Compound	Space group	Case	Theory	Remark	Result
NaLi3Ag2Sb2	P-4m2	Sb vacancy	ML-hybrid DFT (HSE06)	further charges may be stable	transition level above valence band (+1/0) 0.42 eV
amorphous Si85Al15 at 2.301 g/cm³	-	-	ML-r²SCAN+rVV10	a learned potential made the glass	formation energy 0.22 eV/atom
CsFrRu2O8	P-1	-	ML-DFT (r2SCAN)	-	electron effective mass 16.4 electron masses
LiGeNb2O6	R3m	-	ML-DFT (r2SCAN)	-	predicted band gap 0.00 eV
Sr2LaAg3	No. 65	-	ML-DFT (r2SCAN)	-	plasma frequency 3.83 eV
Y solute in Pd at 850 K	-	-	ML-DFT (r2SCAN)	-	free energy of segregation to grain boundaries -0.39 eV
Sr2ErTaO6	No. 14	-	ML-r²SCAN+U	-	electron effective mass 0.81 electron masses
TiTa3(PO4)6	No. 1	-	ML-hybrid DFT (HSE06)	-	predicted band gap 2.10 eV
I4/mcm Mo5Ge3(100) on I4/mmm Na4OI2(001)	-	-	ML-r²SCAN+rVV10	this method failed a lab check	work of separation 0.69 J/m²
C8H12AgCl2N6O6	R3	-	ML-r²SCAN+rVV10	-	electron effective mass 11.3 electron masses
glassy Te-Ge-Si (25 at.% Ge and 3 at.% Si, balance Te)	-	-	ML-r²SCAN+rVV10	a learned potential made the glass	density 5.31 g/cm³
BaCuSi	No. 62	-	ML-DFT (r2SCAN)	-	plasma frequency 2.53 eV